Output of a DFT surrogate for materials that may not exist.

When Ba6Sr4V6O25 (space group P3) is calculated with ML-r²SCAN, the static dielectric constant κ is 15.5.

We ran ML-r²SCAN+rVV10, quasi-harmonic to first order on orthorhombic ordered Rb2AgSb0.5P0.5 (space group Amm2, orthorhombic) and found that its average linear CTE at 300 K (r2SCAN) is 23.7 10⁻⁶/K.